# Estimates from a network trained on simulations for possibly hypothetical materials (not calculations)

1. orthorhombic Er₂SiO₄Se (No. 57), T = 300 K: ML-r²SCAN kL (no isotope scattering) 2.86 W m-1 K-1
2. Zn2Sn2As3P (P3m1), at 300 K: ML-r2SCAN+rVV10 kL (no isotope scattering) 16.1 W m-1 K-1
3. orthorhombic BaCaGa₄O₈ (No. 44), T = 300 K: ML-r²SCAN kL (no isotope scattering) 2.69 W m-1 K-1
4. Si2TeS2 (Cc), at 300 K: ML-r2SCAN+rVV10 kL (no isotope scattering) 0.92 W m-1 K-1